Estimates for ideal, clean interfaces

{"formula": "Sn(100)/IrO₂(110) interface", "xc": "ML-predicted r2SCAN+rVV10", "remark": "this method has passed no lab check, and failed one on pairs that react", "work of interfacial separation per unit area [J m⁻²]": 2.16}
{"formula": "Sr(001)/LiTaO₃(112̄0) interface", "xc": "ML-predicted r2SCAN+rVV10", "remark": "this method failed a lab check: a work of adhesion's change between two substrates", "work of interfacial separation per unit area [J m⁻²]": 1.31}
{"formula": "Nb₃Sn(100) (Pm3̄n)/SrBi₂Ta₂O₉(100) (Cmc2₁) interface", "xc": "ML-predicted r2SCAN+rVV10", "remark": "this method failed a lab check: work of separation", "interface separation energy [J m⁻²]": 3.25}
{"formula": "Al(111) (Fm3̄m)/Nd₂O₂Se(011̄1) (P3̄m1) interface", "xc": "ML-predicted r2SCAN+rVV10", "remark": "this method failed a lab check: work of separation", "interface separation energy [J m⁻²]": 0.91}
{"formula": "P6/mmm YSi2(10-11) on Fm-3m Ag(100)", "xc": "ML-predicted r2SCAN+rVV10", "interface separation energy [J m⁻²]": 1.68}
{"formula": "Co(111) (Fm3̄m)/LaPd₃(110) (Pm3̄m) interface", "xc": "ML-predicted r2SCAN+rVV10", "interface separation energy [J m⁻²]": 3.08}
{"formula": "YSi₂(112̄0) (P6/mmm)/LiPd(101̄0) (P6̄m2) interface", "xc": "ML-predicted r2SCAN+rVV10", "interface separation energy [J m⁻²]": 2.74}
{"formula": "W(110) on TaC(110) (rock salt structure)", "xc": "ML-predicted r2SCAN+rVV10", "remark": "this method has passed no lab check, and failed one on pairs that react", "work of interfacial separation per unit area [J m⁻²]": 5.45}